# Output of a DFT surrogate for known or invented materials (not first-principles results)

[ML-DFT (r2SCAN)] O5 Sn3 Te1(111) surface [P-1]: surface energy = 0.38 J/m²